# Neural-network predictions for materials that may not exist

Formula & Space group & Theory & Result \\
\hline
rhombohedral sodium bismuthate(V) & R$\bar{3}$ & ML-r2SCAN shifted to the HSE06 gap & direct optical absorption onset E$_{onset}$ at 10 μm⁻¹ 3.4 eV \\
cubic ScTiCo$_{4}$ & F$\bar{4}$3m & ML-DFT-r2SCAN & spin polarisation at the Fermi level -31 % \\
cubic RaBaAlNbO$_{6}$ & F$\bar{4}$3m & ML-r2SCAN shifted to the HSE06 gap & direct optical absorption onset E$_{onset}$ at 10 μm⁻¹ 4.9 eV \\
orthorhombic TaCr$_{2}$Ir$_{9}$ & Pmm2 & ML-DFT-r2SCAN & modulus of elasticity in tension 472 GPa \\
cubic Pd$_{3}$Te & Fm$\bar{3}$m & ML-DFT-r2SCAN & B 143 GPa \\
monoclinic TlAl$_{2}$Sb$_{3}$ & Cc & ML-r2SCAN+rVV10 shifted to the HSE06 gap & birefringence at 589 nm 0.16 \\
orthorhombic Ge$_{3}$V$_{5}$ & Cmmm & ML-DFT-r2SCAN & magnetization M 0.00 μB per atom \\
Dy2Pd2In & P4/mbm & ML-DFT-r2SCAN & reflectivity at 633 nm 52 % \\